TlAg₄F₇ (space group Pnma, No. 62) by ML-r2SCAN → distance to the next conduction band 1.24 eV
KNH₂ (space group P2₁/m, No. 11) by ML-r2SCAN+rVV10 → distance to the next conduction band 1.81 eV